{"formula": "AlPO4", "sg": "P3121", "case": "Be on Al's site", "xc": "ML-HSE06", "remark": "further charges may be stable", "(0/1-) acceptor level above the valence band [eV]": 1.3}
{"formula": "Zr3Pd2N2", "sg": "R-3m, No. 166", "xc": "ML-r2SCAN", "ΔHf [eV atom⁻¹]": -1.3}
{"formula": "La3Si2Ag4Sn2", "sg": "P63/mmc, No. 194", "xc": "ML-r2SCAN", "ΔHf [eV atom⁻¹]": -0.6}
{"formula": "GdDyTh2Se6S6", "sg": "P2/m, No. 10", "xc": "ML-r²SCAN+rVV10", "bulk modulus [GPa]": 47}
{"formula": "AgGaS2(110)/V2O5(001) heterojunction", "xc": "ML-r²SCAN+rVV10 with HSE06 band edges", "VBO (AgGaS2 relative to V2O5) [eV]": 2.1}
{"formula": "a-C17Se11Te72", "xc": "ML-r²SCAN+D3", "remark": "a learned potential made the glass", "formation energy [eV atom⁻¹]": 0.0}
{"formula": "a-Sr0.51Si0.27Ti0.16Ta0.06O1.52", "xc": "ML-r²SCAN+rVV10", "remark": "a learned potential made the glass", "Young's modulus E [GPa]": 65}
{"formula": "RbPt2Te3", "sg": "R-3m, No. 166", "xc": "ML-r²SCAN+rVV10", "ΔHf [eV atom⁻¹]": -0.6}
{"formula": "LaSnAs2Ir2", "sg": "P21/c, No. 14", "case": "(11-3) slab", "xc": "ML-r²SCAN+rVV10", "surface energy [J m-2]": 1.3}
{"formula": "Ba9Mg6Ga14Ag8", "sg": "P321, No. 150", "case": "(30-31) slab", "xc": "ML-r2SCAN", "surface energy [J m-2]": 0.7}
{"formula": "Pt6AuIn", "sg": "P4/mmm, No. 123", "case": "(001) slab", "xc": "ML-r2SCAN", "NH3 adsorption energy using the regularized-restored SCAN (r²SCAN) functional [eV]": -0.9}
{"formula": "MgHfN2", "sg": "Pna21, No. 33", "xc": "ML-evGW0", "estimated energy band gap [eV]": 4.7}
{"formula": "Mg2Cd2Te4Se", "sg": "I4mm, No. 107", "xc": "ML-HSE06", "ε∞": 6.4}
{"formula": "ScIn3", "sg": "Pm-3m", "xc": "ML-r2SCAN", "average linear thermal expansion coefficient at 300 K [×10⁻⁶ K⁻¹]": 18}
{"formula": "two-layer BiCl3 slab", "xc": "ML-r²SCAN+rVV10", "remark": "this method failed a lab check", "work of adhesion [J m-2]": 0.19}
{"formula": "Sr2ZnSiS5", "sg": "P21/c", "xc": "ML-r²SCANh", "total (electronic + ionic) dielectric constant": 11}
{"formula": "MgPd3Cu2", "sg": "Cmmm, No. 65", "xc": "ML-r2SCAN", "bulk modulus [GPa]": 147}
{"formula": "a-Ge44In5S11Se40", "xc": "ML-r²SCAN with HSE06's shift", "remark": "a learned potential made the glass; this method failed a lab check", "estimated Tauc-plot optical bandgap [eV]": 0.8}
{"formula": "NaSnSbTe3", "sg": "P3m1, No. 156", "case": "antisite Sb on the Na sublattice", "xc": "ML-r²SCAN+rVV10 with HSE06 band edges", "remark": "further charges may be stable", "(1+/0) donor level above the valence band [eV]": 0.8}
{"formula": "a-Si0.86Sr0.14OxNy (N/(N+O) = 0.18)", "xc": "an ML model of a learned potential", "dens. [g/cm^3]": 2.7}
{"formula": "AgLaOS(001) contacted by Mo(100)", "xc": "ML-r²SCAN+rVV10 with HSE06 band edges", "remark": "this method failed a lab check", "Schottky barrier Φn [eV]": 0.5}
{"formula": "ZnxCd1−xSe (x = 0.25)/HgxMg1−xS (x = 0.6875) heterojunction on InP(001)", "xc": "ML-HSE06 with spin–orbit coupling", "remark": "this method failed a lab check", "VBO (Zn0.25Cd0.75Se relative to Hg0.6875Mg0.3125S) [eV]": 0.3}
{"formula": "Li2MgGeO4", "sg": "F-43m, No. 216", "xc": "ML-r2SCAN", "bulk modulus [GPa]": 98}
{"formula": "La2NiMnO6", "sg": "C2/m, No. 12", "xc": "ML-r²SCAN+U, with HSE06's ε∞", "total (electronic + ionic) dielectric constant": 23}
{"formula": "Sr3GaHg2Pd3AuSe7", "sg": "C2/m, No. 12", "xc": "ML-r2SCAN", "ε_elec from r2SCAN": 10}
{"formula": "Zr2Co2Ga", "sg": "Immm, No. 71", "xc": "ML-r2SCAN", "plasma frequency [eV]": 3.4}
{"formula": "CaS(100)/cubic HfO2(110) heterojunction", "xc": "ML-r²SCAN+rVV10 with HSE06 band edges", "VBO (CaS relative to HfO2) [eV]": 1.5}
{"formula": "Li2Zn3SnAs4", "sg": "Cm, No. 8", "xc": "ML-HSE06", "estimated energy band gap [eV]": 0.5}
{"formula": "SrTa2V4Bi2O19", "sg": "C2/m, No. 12", "case": "O vacancy, growth conditions giving the lowest defect formation energy", "xc": "ML-r²SCAN with HSE06 band edges", "remark": "further charges may be stable", "defect formation energy at mid-gap [eV]": 0.0}
{"formula": "Si1−xGex (x = 0.875)/Ge heterojunction on In0.875Al0.125As(001)", "xc": "ML-HSE06 with spin–orbit coupling", "remark": "this method failed a lab check", "CBO (Ge relative to Si0.125Ge0.875) [eV]": 0.0}
{"formula": "SrPd2CuHf4", "sg": "R-3m, No. 166", "xc": "ML-r2SCAN", "plasma frequency [eV]": 3.0}
{"formula": "monolayer phosphorene on Td-MoTe2", "xc": "ML-r²SCAN+rVV10 with HSE06 band edges", "remark": "this method failed a lab check", "Schottky barrier Φn [eV]": 0.9}